an ML model of the study of adsorption in HSE06+D4 (starting from r²SCAN's structures) predicts that a (10-12) slab of HfTiC4 [P6/mmm, no. 191] has an adsorption energy E_ads of OH calculated using HSE06 with the D4 dispersion correction of -1.87 eV.
ML-DFT-HSE06 predicts that a-Si0.85Sr0.1Mg0.05O1.61N0.16 (remark: a learned potential made the glass) has an estimated E_gap (incl. tail states) of 4.88 eV.